# ML estimates (not simulated directly)

According to ML-DFT-r2SCAN, SrTiZn2Fe4Si4 [P3m1] has a formation energy from the elements of -0.28 eV per atom.